Surrogate-model predictions for possibly hypothetical materials (not calculations).

Crystal  Symmetry  Case  Theory  Remark  Result
ZrO$_2$ with a crystalline Ag$_3$Ni overlayer, with 7 interfacial O atoms per nm²  -  -  ML-r²SCAN  a learned potential made the glass  unrelaxed work of separation 2.78 J/m²
GdIn3O6  P21/c  -  ML-HSE06  -  electronic permittivity 4.19
amorphous Ti77As23 oxynitride with 12% N  -  -  ML-HSE06  a learned potential made the glass  predicted gap with tail states 3.24 eV
ZrO$_2$ with a Ru$_3$W overlayer  -  -  ML-r²SCAN  a learned potential made the glass  unrelaxed work of separation 2.27 J/m²
ordered In$_{0.5}$Ga$_{1.5}$Pt(1 1 $\bar{3}$)  C2/m  -  an ML model of the study of adsorption in HSE06 (starting from r2SCAN's structures)  -  adsorption energy of H by HSE06 -0.16 eV
Zn$_2$AsN$_3$  Imm2  temperature: 300  ML-r²SCAN  -  mean lattice thermal conductivity with one isotope of each element at 300 K by the Boltzmann equation in r2SCAN 49 W/(m K)
Nd4MnOS6  Cm  -  ML-r²SCAN  -  mean electron mass 1.33 electron masses
PbPd$_5$Sb  P4/mmm  -  ML-r²SCAN  -  plasma frequency 4.32 eV
a-Sn–W–Al–Zn–O (18.2 at.% Sn, 7.1 at.% W, 5.2 at.% Al, 1.9 at.% Zn and 67.5 at.% O)  -  -  ML-r2SCAN+rVV10  a learned potential made the glass  Young's modulus 104 GPa
β-AlGaO$_3$–β-Al$_{1.5}$In$_{0.5}$O$_3$ heterointerface (substrate: β-Al$_{0.75}$In$_{0.5}$Ga$_{0.75}$O$_3$(001))  -  -  an ML model of a dielectric-dependent hybrid + SOC  this method failed a lab check  hole barrier from the first layer into the second 0.22 eV
SnCuAlLi$_2$BaS$_6$  I$\bar{4}$2m  -  ML-HSE06  -  predicted band gap 2.71 eV
amorphous Zr60Ge26Si14 oxide  -  -  ML-r2SCAN+rVV10  a learned potential made the glass  Young's modulus 105 GPa